Rough figures, taken from calculations and perturbed at random.

In approximate DFT-r2SCAN, the interfacial segregation energy relative to bulk GaAs associated with Mn substituting for Ga or In at the In0.5Ga0.5P/GaAs(001) interface (impurity sheet density 1.56×10¹⁴ cm⁻²) is about -0.2 eV.
Property: interfacial segregation energy relative to bulk Si0.5Ge0.5; system: Na_i at the Si0.5Ge0.5/Si(111) heterointerface (impurity sheet density 0.65×10¹⁴ cm⁻²) (remark: the alloy is an ordered stand-in); approximate DFT-r2SCAN value: -0.05 eV.
This section concerns Pb_Ge or Pb_Si at the Ge/Si(111) interface (impurity sheet density 1.95×10¹⁴ cm⁻²), whose dopant segregation energy (interface minus Si bulk) in approximate DFT-r2SCAN is -0.1 eV.
In the case of the Ge/Si0.25Ge0.75(001) heterojunction with an interfacial Ge or Si atom replaced by Sn (impurity sheet density 1.59×10¹⁴ cm⁻²) (remark: the alloy is an ordered stand-in), the interfacial segregation energy relative to bulk Si0.25Ge0.75 from approximate DFT-HSE06 is about 0.06 eV.
Question: For Cd substituting for Al or Ga at the Al0.25Ga0.75N/GaN(0001) interface (impurity sheet density 2.85×10¹⁴ cm⁻²), what is the interfacial segregation energy relative to bulk GaN in approximate DFT-r2SCAN? Answer: 0.03 eV.
For the interfacial segregation energy relative to bulk GaN of interfacial N-site As in the AlN/GaN(0001) heterostructure (impurity sheet density 0.71×10¹⁴ cm⁻²), approximate DFT-r2SCAN yields about 0.02 eV.
For the interfacial segregation energy relative to bulk Si0.75Ge0.25 of Cl_i at the Si0.75Ge0.25/Si(110) heterointerface (impurity sheet density 1.19×10¹⁴ cm⁻²) (remark: the alloy is an ordered stand-in), approximate DFT-HSE06 yields 0.03 eV.
The predicted interfacial segregation energy relative to bulk GaSb for interfacial Ga-site Be in the InAs/GaSb(001) heterostructure (impurity sheet density 1.33×10¹⁴ cm⁻²), using approximate DFT-HSE06, is -0.06 eV.
